At the ML-r2SCAN+rVV10 level, Re(0001) deposited on Ti-terminated Ti5Si3(0001) (Mn5Si3 structure) (remark: this method failed a lab check) shows a work of separation (WoS) of 4.1 J m-2.

At the ML-r2SCAN+rVV10 level, Ca(111) deposited on Ta2B(101) (CuAl2 structure) (remark: this method failed a lab check) shows a work of separation (WoS) of 2.3 J m-2.

According to ML-r2SCAN+rVV10, Ni(001) deposited on CaZrO3(001) (orthorhombic perovskite structure) (remark: this method failed a lab check) has a work of separation (WoS) of 1.7 J m-2.

According to ML-r2SCAN+rVV10, V(110) deposited on ZnGa2O4(001) (spinel structure) (remark: this method failed a lab check) has a work of separation (WoS) of 2.5 J m-2.

At the ML-r2SCAN+rVV10 level, Sb(0001) deposited on C-terminated MoC(0001) (tungsten carbide structure) (remark: this method failed a lab check) shows a work of separation (WoS) of 1.8 J m-2.

At the ML-r2SCAN+rVV10 level, Sb(0001) on LiYF4(101) (scheelite structure) (remark: this method failed a lab check) shows a work of separation (WoS) of 0.2 J m-2.

At the ML-r2SCAN+rVV10 level, Al3Sc(111) deposited on TaN(10−11) (ε-TaN structure) (remark: this method failed a lab check) shows a work of separation (WoS) of 2.7 J m-2.

At the ML-r2SCAN+rVV10 level, CuAu(101) on WSi2(110) (molybdenum disilicide structure) (remark: this method failed a lab check) shows a work of separation (WoS) of 2.8 J m-2.

According to ML-r2SCAN+rVV10, La(001) deposited on YF3(001) (β-YF3 structure) (remark: this method failed a lab check) has a work of separation (WoS) of 1.0 J m-2.

According to ML-r2SCAN+rVV10, Pt3Sn(111) deposited on B-terminated Ta2B(001) (CuAl2 structure) (remark: this method failed a lab check) has a work of separation (WoS) of 3.9 J m-2.

At the ML-r2SCAN+rVV10 level, Tl(0001) deposited on CaWO4(112) (scheelite structure) (remark: this method failed a lab check) shows a work of separation (WoS) of 0.4 J m-2.

At the ML-r2SCAN+rVV10 level, AgMg(110) deposited on KBr(001) (rock salt structure) (remark: this method failed a lab check) shows a work of separation (WoS) of 0.3 J m-2.

According to ML-r2SCAN+rVV10, Sb(0001) deposited on YSi(010) (CrB structure) (remark: this method failed a lab check) has a work of separation (WoS) of 1.2 J m-2.

According to ML-r2SCAN+rVV10, Pb(001) on LiF(110) (rock salt structure) (remark: this method failed a lab check) has a work of separation (WoS) of 0.3 J m-2.

At the ML-r2SCAN+rVV10 level, Pt(001) on Mo2C(101) (ζ-Fe2N structure) (remark: this method failed a lab check) shows a work of separation (WoS) of 4.5 J m-2.

According to ML-r2SCAN+rVV10, Be(0001) deposited on BiOCl(001) (matlockite structure) (remark: this method failed a lab check) has a work of separation (WoS) of 0.3 J m-2.

At the ML-r2SCAN+rVV10 level, Pt(001) deposited on Li3PO4(010) (lithiophosphate structure) (remark: this method failed a lab check) shows a work of separation (WoS) of 0.8 J m-2.

At the ML-r2SCAN+rVV10 level, NiAl(110) on ZrN(110) (rock salt structure) (remark: this method failed a lab check) shows a work of separation (WoS) of 2.9 J m-2.

At the ML-r2SCAN+rVV10 level, K(110) on TiO2(110) (rutile structure) (remark: this method failed a lab check) shows a work of separation (WoS) of 1.5 J m-2.

According to ML-r2SCAN+rVV10, In(101) on Ti2N(111) (anti-rutile structure) (remark: this method failed a lab check) has a work of separation (WoS) of 1.8 J m-2.

At the ML-r2SCAN+rVV10 level, Au(111) on Al-ended V2AlC(0001) (211 MAX structure) (remark: this method failed a lab check) shows a work of separation (WoS) of 3.1 J m-2.

According to ML-r2SCAN+rVV10, Pt(001) deposited on LaOBr(001) (matlockite structure) (remark: this method failed a lab check) has a work of separation (WoS) of 0.6 J m-2.

According to ML-r2SCAN+rVV10, Tl(0001) deposited on LiCl(110) (rock salt structure) (remark: this method failed a lab check) has a work of separation (WoS) of 0.3 J m-2.

According to ML-r2SCAN+rVV10, Pd(111) deposited on LiTaO3(10−10) (lithium niobate structure) (remark: this method failed a lab check) has a work of separation (WoS) of 1.1 J m-2.